In place of calculations or measurements, all entries below give a machine-learned model's estimate of what the named method would yield. Some random noise has been added.

With estimated r2SCAN, the bulk-to-interface segregation energy for one O atom in an interstitial position at the Si(100) face beneath a layer of PdAs2 (relaxed from COD 9012346) (remark: an idealized interface) is -0.31 eV.
Applied to an interface holding 2.6e14 B atoms per square centimetre between Au(111) and TaSi2(11-21) (remark: not checked against measurements), estimated r2SCAN gives the work of adhesion (energy per area to part the interface into relaxed surfaces, leaving the impurity where the energy is lower) as about 1.8 J/m².
Here the total binding energy (fully separated minus clustered, neutral charge states throughout) for a vacant site bordered by two Te and two Ga in substitutional positions in diamond cubic Si (Fd-3m) is given by estimated HSE06 as about 8.6 eV.
With estimated HSE06, the binding energy (positive if they attract) (between neutral defects) for the Re–Sn complex (Re_{Si}–Sn_{Si}) in zinc-blende SiGe (ordered mixed crystal) is about 0.37 eV.
Using estimated r2SCAN, we find that the interfacial segregation energy for substitutional C on the Si site located at the SiGe(100)/Li boundary (remark: an idealized interface) is -1.0 eV.
Evaluating the impurity-modified work of separation for Cu(111) in contact with Ta2C(01-12) across an interface containing Zr impurities at 1.0e15 cm⁻² (remark: not checked against measurements) with estimated r2SCAN gives 3.2 J/m².
The value we adopt for the estimated HSE06 binding energy (positive if they attract) (between neutral defects) of a substitutional Au atom next to an Au interstitial defect (Au_Si–Auᵢ) in silicon is 1.14 eV.
At the estimated r2SCAN level, the segregation energy (dopant energy at the best interface site minus that inside the semiconductor) for the W_i defect at the interface that Si(100) forms with VGe2 (remark: an idealized interface) is -2.5 eV.
The short answer is that the estimated HSE06 complex binding energy for neutral pair from neutral constituents (positive if bound) for an Agᵢ-Cuᵢ pair in zinc blende SiGe (chemically ordered alloy) is about 0.2 eV.
For a system consisting of the Nb(110)-on-YF3(010) interface carrying N at a coverage of 1/3 ML (remark: not checked against measurements), the estimated r2SCAN impurity-modified work of separation is 0.78 J/m².
Within estimated HSE06, the defect-defect binding energy for a complex of an added H atom on top of the layer and Hf substituting for W at nearest-neighbour separation in WSe2 monolayer (remark: all defects neutral) comes to 2.11 eV.
For a nearest-neighbor C_N–Cr_i pair in zinc-blende BN, the binding energy of the complex for neutral defects (isolated defects minus complex) at the estimated HSE06 level of theory is 5.1 eV.
The estimated r2SCAN segregation energy (negative when the best interface site is more stable than a site inside the semiconductor) for Se on a host lattice site at the junction of Lu and Si(110) (remark: an idealized interface) is about -3.4 eV.
Property: association energy (energy cost of separating the pair) for neutral pair from neutral constituents; system: the Mo–Cl complex (Moᵢ–Cl_O) in anatase O₂Ti (I4₁/amd); estimated HSE06 value: -0.42 eV.
For reference, the estimated r2SCAN energy of segregation (dopant at the optimal interface site minus dopant in the semiconductor) for an interstitial Zr atom placed at the Cr-on-SiGe(110) interface (remark: an idealized interface) is -2.1 eV.
We consider the complex formed by Co substituting for Si and S substituting for Ge in zinc-blende SiGe (F-43m, ordered alloy phase), for which the estimated HSE06 pairing energy (neutral pair from neutral constituents, energy released on pairing) is 2.2 eV.
